| Compound | Symmetry | Theory | Young's modulus (Y) [GPa] |
|---|---|---|---|
| orthorhombic NaTi4SiN3 | Cmcm | ML-GGA-PBEsol | 159 |
| orthorhombic AgCoTiS4 | Imma | ML-r²SCAN | 85 |
| InSn3HAu | Amm2 | ML-r²SCAN | 33.2 |
| cubic Mg4Pd12B | Im-3m | ML-r²SCAN | 116 |
| Li3Cd20SbSe24 | R3 | ML-r2SCAN+rVV10 | 37.1 |
| monoclinic InMo3 | Cm | ML-r²SCAN | 225 |
| monoclinic Zn6Ga5Al | C2/m | ML-r²SCAN | 68 |
| tetragonal Sr2Ge3ZnGa4 | P-4m2 | ML-r²SCAN | 63 |
| tetragonal Ba3VO5 | P4/mmm | ML-r²SCAN | 93 |
| monoclinic AcSc3N4 | P2/c | ML-r²SCAN | 246 |
| tetragonal Pd9Au2Hg2MnSb2 | P4mm | ML-r²SCAN | 96 |
| cubic ZrSc6Ge | Fm-3m | ML-r²SCAN | 79 |
| monoclinic Cs2HgZrTe4 | P2/m | ML-r²SCAN | 28.1 |
| trigonal Li3GeNb3Co7 | P3m1 | ML-r2SCAN+U | 181 |
| orthorhombic BiPdPt4Au3 | Amm2 | ML-r²SCAN | 86 |
| orthorhombic CaAl2Co5Pd10Rh18 | C222 | ML-r²SCAN | 218 |